Estimates, from a fitted model

Columns: ML-estimated optical refractive index; ML-estimated incompressibility [GPa]
Fm-3m Sc0.99Y0.01N: 3.22, 221
DyTeCl: 2.55, 35.8
NaSrAl3N4: 2.10, 127
C2/m Sm0.8Er1.2O3: 2.01, 156
Fm-3m (NH4)2PtI6: 2.33, 13.2
Cu1.09Co1.91O4: 2.91, 173
K9AlSb4: 2.79, 16.5
LaOPrS2: 2.55, 85
lithium bicarbonate: 1.51, 22.2
Rb4PbCl6: 1.63, 14.1
ClCuO2In: 2.06, 55
P4/mmm CsNb2BiO7: 2.32, 83
ZrCO4: 1.95, 177
Ia-3d Fe5Bi3O12: 2.40, 93
MnOs2Cl24O18: 2.03, 10.0
Li6Zr3P8O29: 1.65, 73
SmScS3: 2.77, 82
P21/m Rb3MnNbCO7: 1.76, 51
RbAlF6: 1.53, 22.6
Mg0.92Ba0.15Ga1.94O4: 1.81, 128
Zn0.7Ba0.3H9C4NO6: 1.56, 18.8
Cs3SrFe7F22: 1.53, 52
CdGa2Sb2(PS4)6: 2.34, 19.4
RbCu2BO3F2: 1.67, 44.7
Hg3AsBr0.99Cl0.01O4: 2.20, 57
Br6Rb2Se: 2.29, 16.1
Y2Zn3H12: 2.31, 53
Rb2ZnS2: 1.89, 25.5
Sr2Y4NiH2S10: 2.42, 62
Ca4Co5Si6H3O24: 1.77, 109
PrEuO3: 2.11, 134
CaRu(BO3)2: 2.02, 126